Task: estimate the ML-r2SCAN with HSE06 band edges result for a La-for-Sr substitution (La(Sr)) in SrSiN2 [P2_1/c, No. 14] (growth conditions most conducive to defect formation) (remark: further charges may be stable).
Answer: E_form (E_F at midgap) 0.12 eV

Q: What does ML-r2SCAN+rVV10 with HSE06 band edges give for single-layer WS2 contacted by Ag(100) (remark: this method failed a lab check)?
A: The n-type barrier height is 0.49 eV.

Q: What does ML-r2SCAN+rVV10 give for the (001) face of ordered Hg0.2Mg0.8Te [I-4m2, No. 119] (from the bulk band edges)?
A: The valence band maximum below the vacuum level is 5.65 eV.

Task: estimate the ML-r²SCAN result for Sr2MnCd2As4Pb2O9 [P-1, No. 2].
Answer: estimated band-gap energy 1.52 eV

Task: estimate the ML-HSE06+SOC result for a Ga0.875In0.125N/Ga0.375Al0.625N heterostructure, pseudomorphic on InN(0001) (remark: this method failed a lab check).
Answer: CBO (Al0.625Ga0.375N relative to In0.125Ga0.875N) 0.76 eV

Task: estimate the ML-r2SCAN+rVV10 result for a-Si0.75Mg0.25O0.803N0.631 (remark: a learned potential made the glass).
Answer: mass density ρ_m 2.80 g cm⁻³

Task: estimate the ML-HSE06+SOC result for a Ge/Mg0.9375Hg0.0625S heterostructure, pseudomorphic on GaAs(001) (remark: this method failed a lab check).
Answer: CBO (Hg0.0625Mg0.9375S relative to Ge) 0.19 eV

Q: What does ML-r2SCAN+rVV10 with HSE06 band edges give for FePd(100)/PtGeSe(010) (remark: this method failed a lab check)?
A: The n-type barrier height is 0.21 eV.

Q: What does ML-r2SCAN with HSE06 band edges give for PdZn on BP(001) (remark: this method failed a lab check)?
A: The n-type barrier height is 1.29 eV.

Task: estimate the ML-r²SCAN result for Y2MgPt3 [Fmmm, No. 69].
Answer: plasma energy ħω_p 4.11 eV

Task: estimate the ML-r2SCAN+rVV10 with HSE06 band edges result for Fm-3m Pt(100) on Fm-3m SrSe(100), fit 2 (remark: this method failed a lab check).
Answer: n-type barrier height 1.14 eV

Task: estimate the ML-r²SCAN result for Ca6ZrO8 [P1, No. 1].
Answer: high-frequency dielectric constant ε_∞ (r2SCAN) 3.53

Q: What does ML-r2SCAN+rVV10 give for amorphous 41.4Ta2O5·38.7Al2O3·19.8TiO2 (remark: a learned potential made the glass)?
A: The formation energy per atom is -3.13 eV/atom.

Task: estimate the ML-r²SCAN result for Sr3In2 [C2/c, No. 15].
Answer: enthalpy of formation -0.47 eV/atom

Task: estimate the ML-r²SCAN result for Rb3AlSi4Po3As4 [P1, No. 1].
Answer: bulk elastic modulus 14.8 GPa

Q: What does ML-r²SCAN give for FeHgVO4 [C2/m]?
A: The electron band mass is 3.2 mₑ.

Q: What does ML-r2SCAN+rVV10 give for SrSc2Te4 [Cmcm]?
A: The hole effective mass is 0.46 mₑ.

Task: estimate the ML-r²SCAN result for TaCoRhMg [F-43m].
Answer: bulk elastic modulus 176 GPa

Q: What does ML-r²SCAN give for the (011) face of CaNTe [P2_1/c, No. 14] (from the bulk band edges)?
A: The valence band maximum below the vacuum level is 4.78 eV.

Q: What does ML-r²SCAN give for Sc2RhPt5 [Pbam, No. 55]?
A: The resistivity ρ at 300 K is 15.5 μΩ-cm.

Q: What does ML-r2SCAN+rVV10 give for LiAlAs2O7 [C2, No. 5]?
A: The bulk elastic modulus is 124 GPa.

Task: estimate the ML-r2SCAN+rVV10 result for the (010) face of CuMgInTe3 [Cm, No. 8] (from the bulk band edges).
Answer: valence band maximum below the vacuum level 4.91 eV

Task: estimate the ML-r2SCAN with HSE06's shift result for a-Ti0.44Si0.38Y0.18O0.764N0.764 (remark: a learned potential made the glass; this method failed a lab check).
Answer: estimated Tauc gap 3.30 eV

Task: estimate the ML-r²SCAN result for Cs3ZnF5 [I4/mcm].
Answer: enthalpy of formation -2.86 eV/atom

Q: What does ML-r²SCAN give for amorphous Si55As27Se18 (remark: a learned potential made the glass)?
A: The low-frequency dielectric constant is 11.6.

Task: estimate the ML-r2SCAN+rVV10 result for amorphous 62.4TiO2·30.1ZnO·7.5Nb2O5 (remark: a learned potential made the glass).
Answer: formation energy per atom -2.88 eV/atom

Task: estimate the ML-r2SCAN+rVV10 result for PdSbSe4 [C2/m, No. 12].
Answer: estimated band-gap energy 0.00 eV

Task: estimate the ML-r2SCAN+rVV10 result for Fm-3m CaF2(110) on P63/mmc Na3Sb(0001) (remark: this method failed a lab check).
Answer: W_sep 0.62 J m⁻²

Task: estimate the ML-r2SCAN+rVV10 result for HfSc4OsPt9 [Cmcm, No. 63].
Answer: enthalpy of formation -1.12 eV/atom

Task: estimate the ML-HSE result for a La-for-Ca substitution (La(Ca)) in CaYLiTe3 [Cmcm, No. 63] (remark: further charges may be stable).
Answer: (+/0) donor level above the valence band 1.55 eV

Q: What does ML-r²SCAN give for the (11-2) face of Sr2Pd2Sb [C2/c, No. 15]?
A: The surface energy is 0.71 J m⁻².

Task: estimate the ML-r²SCAN result for Ba2FeH6 [Fm-3m, No. 225] (remark: without LO-TO splitting).
Answer: highest optical phonon frequency at Γ 1594 cm⁻¹